{"compound": "interface between TiN(001) and V₂O₅(001)", "method": "ML-r2SCAN+rVV10", "remark": "this method failed a lab check", "separation work [J m⁻²]": 1.70}